# ML estimates for known or invented materials (not simulated directly)

We ran ML-r2SCAN+rVV10 with HSE06 band edges on R-3m Bi(01-12) on Pm-3m BaSnO3(100) (remark: this method failed a lab check) and found that its n-type Schottky barrier height is 0.04 eV. We ran ML-r2SCAN+rVV10 with HSE06 band edges on a hexagonal SrPd5 (10-10)/orthorhombic GeAsSe (001) stack (remark: this method failed a lab check) and found that its n-type Schottky barrier height is 1.06 eV. We ran ML-r2SCAN+rVV10 with HSE06 band edges on a cubic LiTl (100)/orthorhombic molybdenum trioxide (100) stack (remark: this method failed a lab check) and found that its n-type Schottky barrier height is 0.17 eV. When Pm-3m SrHg(100) on Immm Li2PdO2(011) is calculated with ML-r2SCAN+rVV10 with HSE06 band edges (remark: this method failed a lab check), the n-type Schottky barrier height is 0.91 eV. We ran ML-r2SCAN+rVV10 with HSE06 band edges on a cubic copper (110)/cubic thallium bromide (110) stack (remark: this method failed a lab check) and found that its n-type Schottky barrier height is 0.07 eV. When a tetragonal iridium oxide (100)/cubic lutetium titanate (100) stack is calculated with ML-r2SCAN+rVV10 with HSE06 band edges (remark: this method failed a lab check), the n-type Schottky barrier height is 1.86 eV. When a cubic TiRu (110)/rhombohedral CaPdF6 (01-12) stack is calculated with ML-r2SCAN+rVV10 with HSE06 band edges (remark: this method failed a lab check), the n-type Schottky barrier height is 0.94 eV. When Pm-3m YZn(110) on F-43m BP(110) is calculated with ML-r2SCAN+rVV10 with HSE06 band edges (remark: this method failed a lab check), the n-type Schottky barrier height is 1.22 eV. We ran ML-r2SCAN+rVV10 with HSE06 band edges on an orthorhombic iridium monosilicide (010)/trigonal BaMg2Bi2 (0001) stack (remark: this method failed a lab check) and found that its n-type Schottky barrier height is 0.38 eV. We ran ML-r2SCAN+rVV10 with HSE06 band edges on I4/mmm In(101) on P63mc CdS(0001)B, fit 2 (remark: this method failed a lab check) and found that its n-type Schottky barrier height is 0.36 eV. When a cubic copper (110)/orthorhombic BaPdS2 (110) stack is calculated with ML-r2SCAN+rVV10 with HSE06 band edges (remark: this method failed a lab check), the n-type Schottky barrier height is -0.02 eV. We ran ML-r2SCAN+rVV10 with HSE06 band edges on P-6m2 LiPd(10-11) on C2/c BiVO4(010) (remark: this method failed a lab check) and found that its n-type Schottky barrier height is 0.27 eV.